README: all listed values are machine-learned estimates of what the stated method would give and should not be cited as calculations or measurements. Some random noise has been added.

As for CuAu(101) in contact with SiC(11-20) (4H structure) across an interface containing an amount of C equivalent to 0.62 ML (remark: not checked against measurements), the work of separation (relaxed separated slabs minus the joined interface, per unit area, with the impurity on its preferred side) with surrogate r²SCAN comes out at 0.53 J/m2.
Within surrogate r²SCAN, the relaxed work of separation for the interface between AgMg(110) and MoB(112) (α-MoB structure) containing an amount of C equivalent to 1/2 ML (remark: not checked against measurements) comes to 1.9 J/m2.
Surrogate r²SCAN segregation energy per dopant atom for the Cl_i defect at the Ca/SiGe(110) interface (remark: an idealized interface): about -6.3 eV.
In the case of Ag on Ge's site next to Sr on Ge's site in diamond-cubic Ge (Fd-3m), the E_bind (isolated defects minus complex) for neutral pair from neutral constituents from surrogate HSE is 1.7 eV.
In surrogate r²SCAN+rVV10, the relaxed film-substrate work of separation associated with a film of Sr(001) on TiC(001) (rock salt structure) with N at an areal density of 10.7 nm^-2 at the interface (remark: this method has passed no lab check, and failed one on pairs that react) is 1.46 J/m2.
In the surrogate r²SCAN+rVV10 description of the NiAl(110)/Sc-terminated ScB2(11-21) (aluminium diboride structure) interface with 3.6e14 atoms/cm² of Zr (remark: this method has passed no lab check, and failed one on pairs that react), the work of separation (relaxed, with the impurity staying on whichever surface gives the lower energy) is about 2.9 J/m2.
Based on surrogate HSE, the binding energy Eb for neutral pair from neutral constituents (energy released on pairing) for the Br_Ge-P_Ge complex in zinc-blende Si0.5Ge0.5 (modeled as an ordered alloy) is estimated at 0.5 eV.
The surrogate r²SCAN data give the bulk-to-interface transfer energy (dopant energy at the best interface site minus that in the semiconductor) for the Os/Si(001) interface with one B atom in place of a host Si atom (remark: an idealized interface) as about -0.8 eV.
The table lists the surrogate HSE E_bind for neutral pair from neutral constituents (positive means attraction) for the Ni–Sc complex (Ni(Ge)–Sc(i)) in zinc-blende Si0.5Ge0.5 (an ordered alloy) as about 2.39 eV.
If you need the relaxed separation energy per unit area for YTaO4(010) (M′-fergusonite structure) coated with Ir(111), with 2/3 ML of Al at the boundary (remark: not checked against measurements), surrogate r²SCAN gives about 1.1 J/m2.
Going by surrogate HSE, the vacancy-dopant cluster binding energy (amount by which the neutral cluster lies below all its isolated neutral parts) for the S2AlV complex in Si-I should be about 7.0 eV.
Going by surrogate r²SCAN+rVV10, the relaxed separation work (lower of the values for leaving the impurity on the film or on the substrate) for Cu(001) in contact with ZrO2(-111) (baddeleyite structure) across an interface containing 5.6e14 atoms/cm² of H (remark: this method failed a lab check: a work of adhesion's change between two substrates) should be 1.2 J/m2.
For C at an interstitial site at the interface of SiGe(001) with an overlayer of Zr2Si (remark: an idealized interface), the segregation energy (dopant energy at the best interface site minus that inside the semiconductor) expected from surrogate r²SCAN is -3.58 eV.
The surrogate r²SCAN+rVV10 value of the relaxed work of adhesion for a film of Cd(0001) on SiC(110) (zinc blende structure) with 0.30 ML of F at the interface (remark: this method failed its lab check) is 1.51 J/m2.
The surrogate HSE prediction for the binding energy for neutral defects (positive = bound) of a complex of a La-on-Ge substitution and interstitial Sc in zinc-blende Si$_{0.5}$Ge$_{0.5}$ (long-range-ordered alloy) is 2.4 eV.
Within surrogate HSE, the binding energy E_b (neutral defects, positive means attraction) for Ni(i)–H(i) in anatase titanium(IV) oxide (I4_1/amd) comes to 0.7 eV.
